Estimates for ideal, clean interfaces

| crystal | theory | remark | W_sep [J m⁻²] |
|---|---|---|---|
| Fm-3m TiN(100) on I-43d Y2C3(100) | estimated r2SCAN+rVV10 | - | 1.59 |
| R-3c Zr3O(10-11) on P63/mmc Mo2GaC(0001) | estimated r2SCAN+rVV10 | - | 3.68 |
| Na(110)/ThSe2(100) stack | estimated r2SCAN+rVV10 | this method failed a lab check: work of separation | 0.93 |
| ZrB2(10-11)/Li2O(111) stack | estimated r2SCAN+rVV10 | this method failed a lab check: work of separation | 0.98 |
| TiSi2(010) (Fddd)/PrOI(001) stack | estimated r2SCAN+rVV10 | this method failed a lab check: work of separation | 0.31 |
| Be(10-10)/Mg2Sn(110) stack | estimated r2SCAN+rVV10 | this method failed a lab check: work of separation | 1.63 |
| Ga2Se3(010)/AlSb(110) stack | estimated r2SCAN+rVV10 | - | 0.64 |
| Ru(0001)/W5Si3(110) stack | estimated r2SCAN+rVV10 | - | 5.04 |
| CuSe2(010)/Cu2O(110) stack | estimated r2SCAN+rVV10 | this method failed a lab check: work of separation | 1.23 |
| Pm-3m ScF3(110) on P-3m1 Ba3MgNb2O9(11-20) | estimated r2SCAN+rVV10 | - | 1.85 |
| PbTi3O7(100)/NaCl(110) stack | estimated r2SCAN+rVV10 | - | 0.64 |
| I4/mcm CoSn2(100) on R-3c LaAlO3(0001) | estimated r2SCAN+rVV10 | this method failed a lab check: work of separation | 0.67 |